# Predictions of a model fitted to DFT for possibly hypothetical materials (not first-principles results)

## monoclinic intermetallic CaLa₅Zn₃ (C2/m, #12)
ML-r²SCAN results
root-mean-square Fermi velocity: 2.24 ×10⁵ m/s

## ScTe3 (Cmcm)
ML-r2SCAN+rVV10 results
root-mean-square Fermi velocity: 12.4 ×10⁵ m/s

## tetragonal Ti₂Ni₂LaCuIn₂ (P4̄m2, #115)
ML-r²SCAN results
root-mean-square Fermi velocity: 2.78 ×10⁵ m/s

## monoclinic intermetallic MnLiZn₄ (C2/m, #12)
ML-r²SCAN results
root-mean-square Fermi velocity: 6.15 ×10⁵ m/s

## triclinic calcium iron palladium arsenide (CaFePdAs₂) (P1̄, #2)
ML-r²SCAN results
root-mean-square Fermi velocity: 2.56 ×10⁵ m/s

## tetragonal Pa₂HfSiN₂ (I4₁/amd, #141)
ML-r²SCAN results
root-mean-square Fermi velocity: 3.12 ×10⁵ m/s

## orthorhombic scandium silver silicide (ScAgSi₂) (Immm, #71)
ML-r²SCAN results
root-mean-square Fermi velocity: 5.60 ×10⁵ m/s

## hexagonal intermetallic Co₃Pt (P6̄m2, #187)
ML-r²SCAN results
root-mean-square Fermi velocity: 5.13 ×10⁵ m/s

## orthorhombic BaGeTe₄ (Cmc2₁, #36)
ML-r2SCAN+rVV10 results
root-mean-square Fermi velocity: 3.95 ×10⁵ m/s

## monoclinic Y₂Al₈SiIr₄Rh₇ (Pm, #6)
ML-r²SCAN results
root-mean-square Fermi velocity: 4.85 ×10⁵ m/s

## tetragonal La₅Sc₅Ge₂Bi₃ (P4/mmm, #123)
ML-r²SCAN results
root-mean-square Fermi velocity: 2.62 ×10⁵ m/s

## monoclinic intermetallic Mn₄Co₂Al₅ (P2/m, #10)
ML-r²SCAN results
root-mean-square Fermi velocity: 2.60 ×10⁵ m/s

## tetragonal intermetallic ScHf₂Ni₃ (P4/mmm, #123)
ML-r²SCAN results
root-mean-square Fermi velocity: 4.56 ×10⁵ m/s

## Y2Rh7 (R-3m)
ML-r²SCAN results
root-mean-square Fermi velocity: 2.94 ×10⁵ m/s

## tetragonal palladium copper silicide (PdCu₄Si₄) (I4/mmm, #139)
ML-r²SCAN results
root-mean-square Fermi velocity: 8.7 ×10⁵ m/s

## cubic lanthanum silicide (LaSi₆) (Im3̄m, #229)
ML-r²SCAN results
root-mean-square Fermi velocity: 6.61 ×10⁵ m/s